## sodium triniobate in P-3m1
ML-r²SCAN results
hole mass (in the ab plane): 3.2 m_e

## AlGaMgSe4 in I-4
ML-r2SCAN+rVV10 results
hole mass (in the ab plane): 1.60 m_e

## Bi2S5Sr2 in P-3m1
ML-r2SCAN+rVV10 results
hole mass (in the ab plane): 0.85 m_e

## Ca3In2O5Cl2 in I4/mmm
ML-r²SCAN results
hole mass (in the ab plane): 0.59 m_e

## C2Cs2O6Sr in R-3m
ML-r²SCAN results
hole mass (in the ab plane): 2.50 m_e

## AsCrI6Tl in P-31c
ML-r2SCAN+U+rVV10 results
hole mass (in the ab plane): 1.27 m_e

## GaH6LiRb2 in P-3m1
ML-r²SCAN results
hole mass (in the ab plane): 1.58 m_e

## GeMoO6Sn in P-31c
ML-r2SCAN+U results
hole mass (in the ab plane): 5.1 m_e

## CaGa2H8 in I-42d
ML-r²SCAN results
hole mass (in the ab plane): 1.35 m_e

## MnAl8Sn3S16 in I4mm
ML-r2SCAN+rVV10 results
hole mass (in the ab plane): 2.07 m_e

## Br4Cs5Tl in I4/mmm
ML-r2SCAN+rVV10 results
hole mass (in the ab plane): 0.43 m_e

## As3Nd4O16P in I4_1/amd
ML-r²SCAN results
hole mass (in the ab plane): 3.7 m_e

## AgF5K2OV in I4mm
ML-r2SCAN+U results
hole mass (in the ab plane): 6.9 m_e

## IrO12Pu3Sr4 in P4/m
ML-r2SCAN+U results
hole mass (in the ab plane): 4.9 m_e

## InRbSe4Sn in I-4
ML-r2SCAN+rVV10 results
hole mass (in the ab plane): 1.75 m_e

## Br6CeNaRb in P4_2nm
ML-r2SCAN+rVV10 results
hole mass (in the ab plane): 7.6 m_e